ML-r²SCAN+rVV10 predicts that the (110) surface of Rb2PdCl4 (P4/mmm) (from the bulk band edges) has an E_vac − E_CBM of 3.03 eV. ML-HSE predicts that the (1 1 1) monoclinic Ti2MgCaN4 surface (C2/m) (from the bulk band edges) has an E_vac − E_CBM of 2.69 eV. ML-r²SCAN gives the (2 0 1) cubic GeN2 surface (Pa-3) (from the bulk band edges) an E_vac − E_CBM of 2.87 eV. ML-HSE predicts that the (1 0 -1) triclinic ZrHf3O8 surface (P1) (from the bulk band edges) has an E_vac − E_CBM of 1.32 eV. ML-HSE predicts that the (1 0 -1) monoclinic PbFr4O4 surface (P21/c) (from the bulk band edges) has an E_vac − E_CBM of 1.31 eV. ML-HSE gives the (1 1 0) orthorhombic Cd2AsN3 surface (Cmc21) (from the bulk band edges) an E_vac − E_CBM of 4.19 eV. ML-HSE predicts that the (1 0 0) orthorhombic ZnHgS2 surface (Pna21) (from the bulk band edges) has an E_vac − E_CBM of 4.71 eV. ML-HSE predicts that the (1 1 2) tetragonal TlCsO2 surface (I-42d) (from the bulk band edges) has an E_vac − E_CBM of 3.35 eV.